Ge/Al0.1875Ga0.8125As on Si0.5Ge0.5(001) | ML-HSE06+SOC (remark: this method failed a lab check) | hole barrier from the first layer into the second 0.7 eV
La3BiO6 [R-3] | ML-r2SCAN | electronic permittivity 4.5
In0.5Al0.5As0.9375Sb0.0625/InAs1−xSbx (x = 0.25) grown on GaSb(001) | ML-HSE06+SOC (remark: this method failed a lab check) | electron barrier from the first layer into the second -0.5 eV
ZrIr3 on Ge(001) | ML-r2SCAN | interface energy 0.6 J/m²
Mo2N (101) [I41/amd]/PbSe (100) [Fm-3m] interface | ML-r2SCAN+rVV10 with HSE06 band edges (remark: this method failed a lab check) | electron barrier -0.1 eV
BaScCrO4 [I4mm] | ML-HSE06 | predicted band gap 3.7 eV
interface between Na (110) and α-cristobalite-structured SiO2 (001) | ML-r2SCAN+rVV10 (remark: this method failed a lab check) | work of separation 1.7 J/m²
Ge0.75Sr0.25O1.75 glass | ML-HSE06 (remark: a learned potential made the glass) | predicted gap with tail states 4.5 eV